Surrogate-model predictions

We ran estimated r2SCAN+rVV10 on P63/mmc Dy(0001) on Fm-3m Al(100) and found that its work of separation W_sep is 2.6 J/m^2.